Neural-network predictions for known or invented materials (not first-principles results)

YNi7Pd56 (Fm-3m), (111) facet by an ML model of the study of adsorption in HSE06 (starting from r2SCAN's structures) => hybrid-DFT (HSE06) adsorption energy for *H -0.8 eV